crystal; symmetry; theory; estimated lowest direct bandgap [eV]
Cs2Zr(NH2)6; P63/mmc; ML-hybrid DFT (HSE06); 4.2
GaCsOTe; Cc; ML-hybrid DFT (HSE06); 3.2
Rb2CuAuI6 (rubidium copper gold iodide); C2/m; ML-r²SCAN+rVV10; 0.5
Cd2ZnBO3F3; Pc; ML-DFT (r2SCAN); 2.6
AlInCa4MgO8; P21/c; ML-hybrid DFT (HSE06); 4.9
Na2CdH4 (sodium cadmium hydride); Pnma; ML-DFT (r2SCAN); 4.0
SbON; P21/c; ML-r²SCANh; 2.8
Bi4ZrHfSrBaO12; R3; ML-hybrid DFT (HSE06); 4.1